# Values estimated by a neural network for real and hypothetical materials (not simulated directly)

We ran ML-r2SCAN on B3 C2 Eu1 Mn3 Ta3 [P3m1] and found that its unscreened Drude plasma energy is 2.1 eV.

We ran ML-r2SCAN on the Mn-Al-Cu-Ni compound MnAl12Cu10Ni [P21/c] and found that its unscreened Drude plasma energy is 4.6 eV.

When the La-Ag-Co compound La5AgCo2 [I4/mcm] is calculated with ML-r2SCAN, the unscreened Drude plasma energy is 2.2 eV.

When the Mg-Ir-Ga compound Mg3Ir4Ga7 [C2/m] is calculated with ML-r2SCAN, the unscreened Drude plasma energy is 4.0 eV.

When YMo6S8 [R-3] is calculated with ML-r²SCAN+rVV10, the unscreened Drude plasma energy is 1.5 eV.

When the In-Ag-Sn-Au compound In5Ag3Sn2Au12 [P2/m] is calculated with ML-r2SCAN, the unscreened Drude plasma energy is 6.0 eV.

When Mg2Pt4ZnTe3 (magnesium platinum zinc telluride) [P-4m2] is calculated with ML-r2SCAN, the unscreened Drude plasma energy is 3.6 eV.

We ran ML-r2SCAN on LaTi4GaN2 (lanthanum titanium gallium nitride) [P-6m2] and found that its unscreened Drude plasma energy is 3.1 eV.

We ran ML-r2SCAN on Mg3Rh2Si4 (magnesium rhodium silicide) [C2/m] and found that its unscreened Drude plasma energy is 4.4 eV.

When Au18 Ni10 Sn15 W2 Y9 [R3m] is calculated with ML-r2SCAN, the unscreened Drude plasma energy is 2.5 eV.

When ThRe4Si2 (thorium rhenium silicide) [Fm-3m] is calculated with ML-r2SCAN, the unscreened Drude plasma energy is 3.0 eV.

We ran ML-r2SCAN on Al3 Dy1 Ga3 Hf2 Zn6 [P-3m1] and found that its unscreened Drude plasma energy is 4.3 eV.

When Ti2In3Ir2Zn [Cm] is calculated with ML-r2SCAN, the unscreened Drude plasma energy is 2.8 eV.

When the Ti-Ta-Ir compound TiTa2Ir [Ama2] is calculated with ML-r2SCAN, the unscreened Drude plasma energy is 3.9 eV.

We ran ML-r2SCAN on the Nd-Fe-Mo-Pt compound Nd5Fe4Mo10Pt3 [P4/mmm] and found that its unscreened Drude plasma energy is 2.7 eV.

When Re5B7 (rhenium boride) [P4/mmm] is calculated with ML-r2SCAN, the unscreened Drude plasma energy is 5.5 eV.